Machine-learning estimates, not calculations

- SrNbO3(100)/NiAl(110) junction: ML-estimated r2SCAN+rVV10 work of separation 2.2 J/m²